cubic magnesium scandium oxide MgSc₂O₄ [Fd3̄m]
functional: ML-HSE06, on the structure from r²SCAN+U
electronic permittivity in HSE06: 3.50